ML-r2SCAN+U gives Ga3MnO9 (#12) a formation energy of -1.44 eV atom⁻¹.
ML-r²SCAN predicts that CaSrNaF5 (#19) has a formation energy of -3.80 eV atom⁻¹.
ML-r2SCAN+U predicts that Cu2La2CaO6 (#139) has a formation energy of -2.61 eV atom⁻¹.
ML-HSE06+D3 predicts that SnPtW2S8 (P42/mcm) has a formation energy of -0.46 eV atom⁻¹.